Estimates, from a fitted model

For each compound: ML-estimated volume per atom [Å³]; ML-estimated shear modulus [gigapascals]; ML-estimated T_m [K]; ML-estimated Young's modulus [GPa]; ML-estimated thermal conductivity [W/(cm K)]
NaSc2IrO6: 11.19 58 1700 156 0.0418
SrP2(NO5)2: 13.23 19.0 770 49.1 0.0180
KFeAs2S7 (space group P-1): 23.7 11.2 780 28.5 0.0163
Ba4Ti5Si4O22: 12.94 63 1700 163 0.0202
RbGd2Ag9Se8: 23.9 16.6 1300 43.5 0.00356
ReHC4S4: 19.21 6.6 630 16.5 0.0398
MgC5O5 (space group C2/c): 12.99 19.2 820 49.8 0.053
Sr3YO4F: 16.10 52 2300 128 0.0166
Rb2CsNbS4: 33.6 7.2 1100 18.5 0.0081
B0.9Mn0.1I3: 38.0 4.71 400 12.0 0.0128
Li6YbCl8: 19.12 18.6 890 46.6 0.0128
Rb4CuSiHO5 (space group C2/m): 18.12 14.4 920 38.5 0.0079
TbAl4Cu3O12: 9.05 129 1700 319 0.055
NbAg2P1.29As0.71S8: 21.6 14.5 930 37.0 0.0060
CsSc(MoO4)2: 18.84 16.7 1500 42.0 0.0232
RbAgS: 27.3 12.2 1000 31.5 0.0081
NaZr2CuSe5: 23.3 21.2 1400 54 0.0113
H17C6AsF2: 9.59 4.28 250 10.7 0.0217
Na6NiS4: 21.8 16.1 1200 42.2 0.0190
Ge0.3045Sn0.6779Te: 30.5 15.8 860 42.9 0.0101
Ca0.3Sr0.7S: 25.9 36.8 2400 89 0.059
As2Mo2O11 (space group Pnma): 13.15 40.7 1000 101 0.0494
Rb2Re2O5: 14.49 62 1600 157 0.0433
W0.95Ni0.05P2: 14.58 125 1900 301 0.145